Compound  Symmetry  Theory  Remark  Result
Pd3Rh5  No. 123  ML-r2SCAN  -  G-modulus 100 GPa
Ca3CrN8Ta2W  No. 166  ML-r2SCAN  -  predicted electronic band gap 0.00 eV
NaMoF4  P21/c  ML-r2SCAN+U  -  effective hole mass 13.4 m0
GeBSiPOx glass (Ge:B:Si:P = 42:30:22:6)  -  ML-r2SCAN+rVV10  a learned potential made the glass  Young's modulus 43.7 GPa